Crystal  Theory  Remark  n-type barrier height [eV]
NbS2/1L-α-In2Se3 (octahedral In down) contact  ML-r²SCAN+rVV10 with HSE06 band edges  this method failed a lab check  0.71
ZrN(100)/1L-HfSe2 contact  ML-r²SCAN+rVV10 with HSE06 band edges  this method failed a lab check  0.13